Learned estimates of DFT results for known or invented materials:

At the ML-HSE06 level, trigonal Ca2MgBr6 (P-31m, no. 162) shows an estimated lowest direct energy gap with spin–orbit effects of 5.57 eV.

At the ML-r²SCAN+rVV10 level, monoclinic Sr3Sc2Ge3Se12 (P2_1, no. 4) shows an estimated lowest direct energy gap with spin–orbit effects of 1.64 eV.